Estimates from a network trained on simulations (not calculations)

We ran ML-r2SCAN meta-GGA on BaTa2O6 [Pbcn] and found that its high-frequency relative permittivity is 4.0. When monoclinic Bi₂MgO₄ [C2/m, no. 12] is calculated with ML-HSE06 hybrid DFT, the high-frequency relative permittivity is 4.8. When orthorhombic BaTi₂O₅ (BT2) [Cmce, no. 64] is calculated with ML-HSE06 hybrid DFT, the high-frequency relative permittivity is 4.6. We ran ML-HSE06 hybrid DFT on orthorhombic Mg₂MnO₁₀PtW₂ [C222₁, no. 20] and found that its high-frequency relative permittivity is 5.0. When Al2Te3 [Imm2] is calculated with ML-HSE06 hybrid DFT, the high-frequency relative permittivity is 6.9. When tetragonal Au₂BaF₈ [I-4, no. 82] is calculated with ML-HSE06 hybrid DFT, the high-frequency relative permittivity is 2.4. When tetragonal BaClO₂ [P-4m2, no. 115] is calculated with ML-r2SCAN meta-GGA, the high-frequency relative permittivity is 3.1. We ran ML-HSE06, on the structure from r²SCAN on trigonal BiLi₂O₈SbTe [P-31c, no. 163] and found that its ε_∞ (HSE06) is 4.1. When orthorhombic AsLi₂NaO₄ [Pmn2₁, no. 31] is calculated with ML-r2SCAN meta-GGA, the high-frequency relative permittivity is 2.6. We ran ML-r2SCAN meta-GGA on tetragonal ordered Mg₀.₅Zn₀.₅SiAs₂ [I-4, no. 82] and found that its ε_elec from r2SCAN is 10. We ran ML-HSEsol on SrSc2TiS6 [P-31m] and found that its high-frequency relative permittivity is 6.4. We ran ML-HSE06 hybrid DFT on triclinic K₂Ni(SeO₄)₂·2H₂O [P-1, no. 2] and found that its high-frequency relative permittivity is 2.6. When orthorhombic CH₄N₃Mo [Pnma, no. 62] is calculated with ML-r²SCAN and r²SCAN+rVV10, the high-frequency relative permittivity is 5.0. We ran ML-r²SCAN and r²SCAN+rVV10 on hexagonal BMoSe₃ [P6₃mc, no. 186] and found that its high-frequency relative permittivity is 11. We ran ML-r2SCAN meta-GGA on orthorhombic O₇Sn₂Sr₃ [Ccce, no. 68] and found that its ε_elec from r2SCAN is 3.7. We ran ML-HSE06 hybrid DFT on monoclinic HgIn₄MnS₈ [C2, no. 5] and found that its high-frequency relative permittivity is 5.6.